rutile-type MgF$_2$(110) covered by Cu(001) was studied in ML-r²SCAN+rVV10 with HSE06 band edges, where its Schottky barrier to the conduction band equals 2.8 eV.
HfO$_2$(001) (tetragonal zirconia type) covered by Co(0001) was studied in ML-r²SCAN+rVV10 with HSE06 band edges, where its Schottky barrier to the conduction band equals 1.9 eV.
Within ML-r²SCAN+rVV10 with HSE06 band edges, β-YF3-type YF$_3$(001) covered by Cu(111) is found to have a Schottky barrier to the conduction band of 4.5 eV.
rutile-type ZnF$_2$(110) covered by Cu$_3$Au(111) was studied in ML-r²SCAN+rVV10 with HSE06 band edges, where its Schottky barrier to the conduction band equals 1.4 eV.
CoAl(110) on Pb-ended PbTiO3(100) (tetragonal perovskite structure) was studied in ML-r²SCAN+rVV10 with HSE06 band edges, where its Schottky barrier to the conduction band equals 1.1 eV.
orthorhombic perovskite-type NaTaO$_3$(010) covered by Fe(110) was studied in ML-r²SCAN+rVV10 with HSE06 band edges, where its Schottky barrier to the conduction band equals 0.2 eV.
Within ML-r²SCAN+rVV10 with HSE06 band edges, Fe(110) on C(111) (diamond structure) is found to have a Schottky barrier to the conduction band of 3.9 eV.
spinel-type ZnAl$_2$O$_4$(001) covered by CuZn(110) was studied in ML-r²SCAN+rVV10 with HSE06 band edges, where its Schottky barrier to the conduction band equals 2.7 eV.
Within ML-r²SCAN+rVV10 with HSE06 band edges, ZrO$_2$(001) (baddeleyite type) covered by Os(0001) is found to have a Schottky barrier to the conduction band of 1.7 eV.
Al-terminated γ-LiAlO2-type LiAlO$_2$(101) covered by Be(0001) was studied in ML-r²SCAN+rVV10 with HSE06 band edges, where its Schottky barrier to the conduction band equals 2.9 eV.
orthorhombic perovskite-type NaTaO$_3$(120) covered by NiAl(110) was studied in ML-r²SCAN+rVV10 with HSE06 band edges, where its Schottky barrier to the conduction band equals 0.0 eV.
zircon-type YPO$_4$(100) covered by Nb(110) was studied in ML-r²SCAN+rVV10 with HSE06 band edges, where its Schottky barrier to the conduction band equals 3.1 eV.
rock salt-type LiCl(110) covered by Pt(001) was studied in ML-r²SCAN+rVV10 with HSE06 band edges, where its Schottky barrier to the conduction band equals 4.4 eV.
Ba(110) on BeO(11−20) (wurtzite structure) was studied in ML-r²SCAN+rVV10 with HSE06 band edges, where its Schottky barrier to the conduction band equals 3.4 eV.
Sn(100) on Zr-ended CaZrO3(010) (orthorhombic perovskite structure) was studied in ML-r²SCAN+rVV10 with HSE06 band edges, where its Schottky barrier to the conduction band equals 2.0 eV.
Cd(0001) on LiGaO2(100) (β-NaFeO2 structure) was studied in ML-r²SCAN+rVV10 with HSE06 band edges, where its Schottky barrier to the conduction band equals 1.7 eV.
rhombohedral perovskite-type LaAlO$_3$(10$\bar{1}$0) covered by CuPd(110) was studied in ML-r²SCAN+rVV10 with HSE06 band edges, where its Schottky barrier to the conduction band equals 2.3 eV.
fluorite-type CeO$_2$(110) covered by Cu$_3$Au(111) was studied in ML-r²SCAN+rVV10 with HSE06 band edges, where its Schottky barrier to the conduction band equals 1.0 eV.
C(001) (diamond type) covered by Ga(010) was studied in ML-r²SCAN+rVV10 with HSE06 band edges, where its Schottky barrier to the conduction band equals 4.4 eV.
ilmenite-type ZnTiO$_3$(10$\bar{1}$4) covered by Ir(111) was studied in ML-r²SCAN+rVV10 with HSE06 band edges, where its Schottky barrier to the conduction band equals 1.8 eV.
Within ML-r²SCAN+rVV10 with HSE06 band edges, TiO2-terminated cubic perovskite-type SrTiO$_3$(001) covered by Cu$_3$Au(111) is found to have a Schottky barrier to the conduction band of 0.3 eV.
rock salt-type BaO(110) covered by RuAl(110) was studied in ML-r²SCAN+rVV10 with HSE06 band edges, where its Schottky barrier to the conduction band equals 0.5 eV.
Within ML-r²SCAN+rVV10 with HSE06 band edges, Cu3Au(111) on BaWO4(101) (scheelite structure) is found to have a Schottky barrier to the conduction band of 3.0 eV.
Within ML-r²SCAN+rVV10 with HSE06 band edges, antifluorite-type Na$_2$O(111) covered by Bi(0001) is found to have a Schottky barrier to the conduction band of 2.5 eV.
Within ML-r²SCAN+rVV10 with HSE06 band edges, fluorite-type ThO$_2$(111) covered by TiN(001) is found to have a Schottky barrier to the conduction band of 1.6 eV.
Within ML-r²SCAN+rVV10 with HSE06 band edges, Sr-terminated orthorhombic perovskite-type SrZrO$_3$(010) covered by Cu$_3$Au(111) is found to have a Schottky barrier to the conduction band of 2.3 eV.
Within ML-r²SCAN+rVV10 with HSE06 band edges, pseudobrookite-type Ta$_3$N$_5$(011) covered by Au(001) is found to have a Schottky barrier to the conduction band of 0.3 eV.
ZrO$_2$(210) (polar orthorhombic hafnia type) covered by Rh(111) was studied in ML-r²SCAN+rVV10 with HSE06 band edges, where its Schottky barrier to the conduction band equals 2.5 eV.
Within ML-r²SCAN+rVV10 with HSE06 band edges, Al3Sc(111) on Al2O3(01−12) (corundum structure) is found to have a Schottky barrier to the conduction band of 3.5 eV.
rock salt-type NaCl(110) covered by Co(0001) was studied in ML-r²SCAN+rVV10 with HSE06 band edges, where its Schottky barrier to the conduction band equals 2.5 eV.
Within ML-r²SCAN+rVV10 with HSE06 band edges, Au(001) on LaScO3(100) (orthorhombic perovskite structure) is found to have a Schottky barrier to the conduction band of 3.1 eV.
rock salt-type KBr(001) covered by Li(110) was studied in ML-r²SCAN+rVV10 with HSE06 band edges, where its Schottky barrier to the conduction band equals 0.9 eV.